Compound  Theory  Electron barrier [eV]
Ta(110) coating on BaSO4(001)  ML-r²SCAN+rVV10 with HSE06 band edges  3.02
Co(0001) on KCl(110) (rock salt structure)  ML-r²SCAN+rVV10 with HSE06 band edges  2.51